Properties predicted by machine learning for known or invented materials.

ML-r2SCAN+rVV10 with HSE06 band edges run on Pt(111) on LiGaO2(010) (β-NaFeO2 structure) finished: n-SBH = 2.18 eV
ML-DFT (r2SCAN) run on a-Al0.53La0.47O1.5 (remark: a learned potential made the glass) finished: static k value = 16.5
ML-r2SCAN+rVV10 run on a-SiYBOxNy (Si:Y:B = 67:24:9, O:N = 48:52) (remark: a learned potential made the glass) finished: Young's modulus = 134 GPa
ML-r2SCAN+rVV10 run on Y2N2S [R-3m] finished: ΔH_f = -1.88 eV per atom
ML-r2SCAN+U run on SrF4 [#19] finished: effective mass of holes = 10.1 mₑ
ML-DFT (r2SCAN) run on largely disordered BeIr deposited on a-Al2O3 (remark: a learned potential made the glass; this method failed a lab check) finished: Φ_m,eff = 4.58 eV
ML-r2SCAN with HSE06 band edges run on La2MgGeO6 [R-3], Er on La's site, in the growth that favours it most (remark: further charges may be stable) finished: formation energy (E_F = E_g/2) = 0.91 eV
ML-r2SCAN with HSE06 band edges run on Li5Y9MgF34 [R-3m], interstitial F (remark: further charges may be stable) finished: trap level E_t − E_v (+/0) = 0.95 eV